Crystal & Symmetry & Case & Method & Remark & Result \\
\hline
amorphous (Al$_{2}$O$_{3}$)$_{0.3}$(MgO)$_{0.571}$(Ta$_{2}$O$_{5}$)$_{0.129}$ & - & - & ML-DFT (r2SCAN) & a learned potential made the glass & estimated electronic gap counting tail states 4.02 eV \\
Sr$_{3}$CdSi$_{4}$Bi$_{8}$O$_{24}$(1 0 $\bar{2}$) surface & P2$_{1}$/m & from the bulk band edges & ML-DFT (r2SCAN) & - & ionization potential 5.78 eV \\
PtScF6 & P-1 & - & ML-DFT (r2SCAN) & - & B$_{0}$ 21.8 GPa \\
Ba(Mn$_{3}$)F & P6$_{3}$/mmc & - & ML-hybrid DFT (HSE06) & without LO-TO splitting & ω$_{max}$(Γ) 325 cm^-1 \\
In$_{2}$Te(10$\bar{1}$7) surface & R$\bar{3}$m & - & ML-DFT (r2SCAN) & - & surface formation energy 0.25 J m⁻² \\
Cs$_{5}$SiBiAs$_{2}$ & P2$_{1}$/m & - & ML-DFT (r2SCAN) & - & clamped-ion permittivity ε$_{∞}$ computed with the r2SCAN functional 6.18 \\
RbBCl4 & P21/m & - & ML-r2SCAN+rVV10 & - & hole effective mass 4.7 m_0 \\
YAsO4 & I41/amd & F on O's site & ML-hybrid DFT (HSE06) & further charges may be stable & (+/0) thermodynamic transition level above the valence band edge 3.57 eV \\
DyTaON$_{2}$(1 0 0) surface & Pna2$_{1}$ & - & ML-DFT (r2SCAN) & - & surface formation energy 1.64 J m⁻² \\
LaVO$_{3}$ & Pnma & - & ML-r2SCAN+U & - & estimated bandgap energy 1.10 eV \\
(Sc,Mg)O$_{x}$-inserted amorphous SiO$_{2}$/HfO$_{2}$ (inserted cations: 50% Sc, 50% Mg) & - & - & ML-DFT (r2SCAN) & a learned potential made the glass; this method failed a lab check; the HfO2 is largely crystalline & Vth change -0.258 V \\
PtAl2 on ZnS(001) & - & - & ML-DFT (r2SCAN) & - & interface energy 0.79 J m⁻² \\
Fm-3m MgSe(100) on P63/mmc MoTe2(0001) & - & - & ML-r2SCAN+rVV10 with HSE06 band edges & - & valence band lineup (MgSe measured from MoTe$_{2}$) -0.36 eV \\
Ti$_{8}$Zn$_{16}$Bi$_{6}$Au$_{3}$ & R3 & - & ML-DFT (r2SCAN) & - & Drude plasma frequency 1.88 eV \\
single-layer HfS$_{2}$ supported on NbN(100) & - & - & ML-r2SCAN+rVV10 with HSE06 band edges & this method failed a lab check & electron Schottky barrier 0.25 eV \\
Cs$_{3}$Rb$_{2}$Sr$_{2}$Ta$_{2}$O$_{8}$F$_{3}$ & C2/m & - & ML-PBE0 & - & formation energy -2.79 eV/atom \\
La2MgSnO6 & P21/c & - & ML-DFT (r2SCAN) & - & average electron effective mass 0.71 m_0 \\
Zr$_{8}$FeCo$_{3}$ & P4/mmm & - & ML-DFT (r2SCAN) & - & estimated bandgap energy 0.00 eV \\
HfIr$_{3}$/β-Ga$_{2}$O$_{3}$($\bar{2}$01) interface & - & - & ML-DFT (r2SCAN) & - & interface energy 0.66 J m⁻² \\
Y$_{3}$Re$_{2}$Tl & P$\bar{3}$m1 & - & ML-DFT (r2SCAN) & - & shear modulus G 40.8 GPa \\
Ba$_{2}$SiSe$_{4}$ & P2$_{1}$/m & nitrogen-for-silicon substitution & ML-hybrid DFT (HSE06) & further charges may be stable & (+/0) thermodynamic transition level above the valence band edge 1.17 eV \\
Mg4In5 & Cmmm & - & ML-r2SCAN+rVV10 & - & B$_{0}$ 47.7 GPa \\
KIn$_{2}$Bi$_{2}$(10$\bar{1}$1) surface & P$\bar{6}$m2 & - & ML-BEEF-vdW, on RPBE's structures & - & BEEF-vdW hydrogen adsorption energy E$_{ads}$ 0.27 eV \\
LiHSO3 & P212121 & - & ML-DFT (r2SCAN) & - & B$_{0}$ 22.1 GPa \\